Output of a DFT surrogate for materials that may not exist:

| Crystal | Symmetry | Method | Remark | Result |
|---|---|---|---|---|
| Sc<sub>4</sub>Se<sub>4</sub>Br | I4/m | ML-DFT-r2SCAN | - | ΔE<sub>f</sub> -1.8 eV/atom |
| Pb3Nb on amorphous HfO2 with 2 O/nm² between them | - | ML-DFT-r2SCAN | a learned potential made the glass | W<sub>sep</sub> (unrelaxed) 1.4 J m⁻² |
| KAuO<sub>2</sub>(010) [Pmmm]/LaCuO<sub>2</sub>(01-12) [R-3m] | - | ML-r²SCAN+rVV10 | this method failed a lab check | work of separation per unit area 0.4 J m⁻² |
| a-(SnO<sub>2</sub>)<sub>0.356</sub>(ZnO)<sub>0.322</sub>(In<sub>2</sub>O<sub>3</sub>)<sub>0.111</sub>(SiO<sub>2</sub>)<sub>0.211</sub> | - | ML-DFT-r2SCAN | a learned potential made the glass | static k value 13 |
| NaTa<sub>x</sub>Sb<sub>1−x</sub>O<sub>3</sub> (x = 0.25)/LaAlO<sub>3</sub> heterojunction (substrate: Sr<sub>0.5</sub>Pb<sub>0.5</sub>Ti<sub>0.75</sub>Ge<sub>0.25</sub>O<sub>3</sub>(001)) | - | an ML model of a dielectric-dependent hybrid+SOC | this method failed a lab check | valence-band edge of NaTa<sub>0.25</sub>Sb<sub>0.75</sub>O<sub>3</sub> above that of LaAlO<sub>3</sub> -0.7 eV |
| Al<sub>6</sub>Cr<sub>2</sub>Ag<sub>3</sub>Pt | Pmn2<sub>1</sub> | ML-DFT-r2SCAN | - | bare plasma frequency ω<sub>pl</sub> 3.0 eV |
| PbHf0.25Sn0.75O3/Ca0.5Pb0.5ZrO3 on NaNbO3(001) | - | an ML model of a dielectric-dependent hybrid+SOC | this method failed a lab check | valence-band edge of PbHf<sub>0.25</sub>Sn<sub>0.75</sub>O<sub>3</sub> above that of Ca<sub>0.5</sub>Pb<sub>0.5</sub>ZrO<sub>3</sub> -0.6 eV |
| amorphous In58La42 oxynitride with 22% N | - | ML-DFT-r2SCAN | a learned potential made the glass | static k value 22 |
| Cu(111) on ZrO2(001) (baddeleyite structure) | - | ML-r²SCAN+rVV10 | this method failed a lab check | interface separation energy 1.1 J m⁻² |
| InAs<sub>0.1875</sub>P<sub>0.375</sub>Sb<sub>0.4375</sub>/InP heterojunction (substrate: InP<sub>0.375</sub>Sb<sub>0.625</sub>(001)) | - | ML-HSE06+SOC | this method failed a lab check | valence-band edge of InAs<sub>0.1875</sub>P<sub>0.375</sub>Sb<sub>0.4375</sub> above that of InP 0.3 eV |
| LiGaZrCS<sub>6</sub> | P1 | ML-DFT-r2SCAN | - | static relative permittivity 10 |
| GaAs<sub>1−x</sub>Sb<sub>x</sub> (x = 0.375)/In<sub>0.1875</sub>Al<sub>0.75</sub>Ga<sub>0.0625</sub>As<sub>0.8125</sub>Sb<sub>0.1875</sub> heterojunction (substrate: InP<sub>0.75</sub>Sb<sub>0.25</sub>(001)) | - | ML-HSE06+SOC | this method failed a lab check | conduction-band edge of In<sub>0.1875</sub>Al<sub>0.75</sub>Ga<sub>0.0625</sub>As<sub>0.8125</sub>Sb<sub>0.1875</sub> above that of GaAs<sub>0.625</sub>Sb<sub>0.375</sub> 0.6 eV |
| SiGe(001)–NbCr<sub>2</sub> interface | - | ML-DFT-r2SCAN | - | interface energy 0.5 J m⁻² |
| SrHfO<sub>3</sub>/KTaO<sub>3</sub> heterojunction (substrate: PbHf<sub>0.25</sub>Sn<sub>0.75</sub>O<sub>3</sub>(001)) | - | an ML model of a dielectric-dependent hybrid+SOC | this method failed a lab check | valence-band edge of SrHfO<sub>3</sub> above that of KTaO<sub>3</sub> -0.5 eV |
| Ba<sub>2</sub>TlGaSe<sub>5</sub> | Cmc2<sub>1</sub> | ML-DFT-HSE06 | - | estimated band-gap energy 1.1 eV |
| a-Hf<sub>0.61</sub>Sc<sub>0.23</sub>Si<sub>0.1</sub>Al<sub>0.06</sub>O<sub>0.74</sub>N<sub>0.74</sub> | - | ML-r²SCAN with HSE06's shift | a learned potential made the glass; this method failed a lab check | estimated Tauc gap 3.4 eV |
| In<sub>x</sub>Ga<sub>1−x</sub>As (x = 0.75)/In<sub>0.125</sub>Al<sub>0.1875</sub>Ga<sub>0.6875</sub>As<sub>0.8125</sub>P<sub>0.1875</sub> heterojunction (substrate: InP(001)) | - | ML-HSE06+SOC | this method failed a lab check | conduction-band edge of In<sub>0.125</sub>Al<sub>0.1875</sub>Ga<sub>0.6875</sub>As<sub>0.8125</sub>P<sub>0.1875</sub> above that of In<sub>0.75</sub>Ga<sub>0.25</sub>As 0.5 eV |
| C<sub>12</sub>H<sub>8</sub>Ca<sub>2</sub>O<sub>6</sub> | P4/nmm | ML-r²SCAN+rVV10 | - | hole effective mass m<sub>h</sub>* 4 m0 |
| AgSbS<sub>2</sub> | P2<sub>1</sub>/c | ML-DFT-r2SCAN | - | ΔE<sub>f</sub> -0.2 eV/atom |
| Na<sub>2</sub>AlCrO<sub>4</sub> | P2/m | ML-r²SCAN+U | - | hole effective mass m<sub>h</sub>* 4 m0 |
| ZrCoGe<sub>2</sub> | Cmcm | ML-r²SCAN+rVV10 | - | ΔE<sub>f</sub> -0.5 eV/atom |
| CS | R3m | ML-DFT-HSE06 | - | estimated band-gap energy 3.1 eV |
| MnCo<sub>2</sub>Ga<sub>4</sub>(011) surface | Immm | ML-RPBE | - | RPBE-calculated sulfur adsorption energy ΔE_S* -1.3 eV |
| Ima2 Ba2In2O5(100) on Ibam SiS2(010) | - | ML-r²SCAN+rVV10 with HSE06 band edges | - | valence-band edge of Ba<sub>2</sub>In<sub>2</sub>O<sub>5</sub> above that of SiS<sub>2</sub> 1.8 eV |